To the reader: each result here is what a machine-learned model estimates the named functional would give, not a calculation or measurement. Some random noise has been added.

At the ML-predicted r2SCAN level, the dopant segregation energy (best interface site relative to the semiconductor interior, negative if the interface is preferred) for Be on SiGe(001) with an extra Cr atom between lattice sites at the interface (remark: an idealized interface) is -1.8 eV.
ML-predicted r2SCAN work of separation for the Pd(111)/delafossite-type PdCoO2(01-12) interface with 13.5 atoms of N per square nanometre (remark: not checked against measurements): 0.1 J/m2.
The interstitial trapping energy that ML-predicted HSE06 assigns to the dopant-decorated vacancy N4V in Ge after capturing interstitial Nb (remark: all defects neutral) is 2.9 eV.
The ML-predicted HSE06 number for the pair binding energy of the Cu interstitial in the first coordination shell of the Ni interstitial in ZnS (F-43m) (remark: all defects neutral) is 1.0 eV.
Using ML-predicted HSE06, we find that the binding energy (separated minus paired, all defects neutral) for one Sb atom in place of a host O atom next to Ti occupying one Si site in zircon, ZrSiO4 is 0.8 eV.
Modelling a single vanadium atom replacing Al adjacent to Bi at a site normally held by As in AlAs with ML-predicted HSE06, one finds that the neutral complex binding energy is 0.5 eV.
